Estimated by a model fitted to DFT

When interstitial Cr atoms in the +3 charge state in tetragonal ZrO2 is calculated with ML-r2SCAN, the diffusion barrier is 2.4 eV.
When Pd_int [+1] in zinc-blende BAs is calculated with estimated r2SCAN, the migration barrier is 1.02 eV.
When interstitial palladium diffusion in La2O3 in P-3m1 (hexagonal, charge +4) is calculated with estimated r2SCAN, the migration barrier is 1.89 eV.
We ran ML-estimated r2SCAN on Cr in interstitial configuration in the -1 charge state in SiGe (ordered zinc-blende) and found that its hopping barrier for long-range diffusion is 0.76 eV.